Surrogate-model predictions

Task: estimate the estimated hybrid DFT (HSE06) result for a C atom occupying an O lattice site adjacent to a Sc atom occupying a Si lattice site in alpha-quartz silicon(IV) oxide.
Answer: Eb (> 0 is attractive) for neutral pair from neutral constituents 2.56 eV

Q: What does ML-estimated hybrid DFT (HSE06) give for a substitutional Ag dopant adjacent to a substitutional B dopant in elemental silicon (Si)?
A: The Eb (> 0 is attractive) for neutral pair from neutral constituents is 0.8 eV.

Q: What does ML-predicted hybrid DFT (HSE06) give for a Mn atom occupying a Ga lattice site adjacent to a Ti atom occupying a Ga lattice site in beta-gallium sesquioxide?
A: The Eb (> 0 is attractive) for neutral pair from neutral constituents is 1.34 eV.

Q: What does estimated hybrid DFT (HSE06) give for an Ag atom occupying a Hf lattice site adjacent to a C atom occupying an O lattice site in m-hafnium(IV) oxide?
A: The Eb (> 0 is attractive) for Ag(Hf)³⁻ + C(O)⁶⁺ → (Ag(Hf)–C(O))³⁺ is 4.56 eV.

Task: estimate the surrogate hybrid DFT (HSE06) result for a Ta atom occupying a Zr lattice site adjacent to Ni in an interstitial position in monoclinic zirconium(IV) oxide [P21/c].
Answer: Eb (> 0 is attractive) for Ta(Zr)⁺ + Ni(i)²⁺ → (Ta(Zr)–Ni(i))³⁺ -0.28 eV

Task: estimate the ML-estimated hybrid DFT (HSE06) result for Na on Ga's site next to Zn on Ga's site in wurtzite GaN [P63mc].
Answer: Eb (> 0 is attractive) for Na(Ga)⁺ + Zn(Ga)⁰ → (Na(Ga)–Zn(Ga))⁺ 1.07 eV

Task: estimate the ML-predicted hybrid DFT (HSE06) result for S on Si's site next to interstitial Cu in 4H-SiC [P63mc].
Answer: Eb (> 0 is attractive) for neutral pair from neutral constituents 1.48 eV

Q: What does ML-estimated hybrid DFT (HSE06) give for a Zn atom occupying an Al lattice site adjacent to Ni in an interstitial position in α-aluminum(III) oxide [R-3c]?
A: The Eb (> 0 is attractive) for EF at the VBM is 0.24 eV.

Task: estimate the estimated hybrid DFT (HSE06) result for a Sn atom occupying an In lattice site adjacent to Na in an interstitial position in monoclinic indium gallium zinc oxide (InGaZnO4) [P2/m] (an ordered alloy).
Answer: Eb (> 0 is attractive) for Sn(In)⁺ + Na(i)⁺ → (Sn(In)–Na(i))²⁺ -0.38 eV